Output of a DFT surrogate for known or invented materials (not first-principles results):

With ML-RPBE, we obtain for the (102) face of In3Re6Hg3RuW (P4/mmm, no. 123) a RPBE adsorption energy of Cl of -1.26 eV.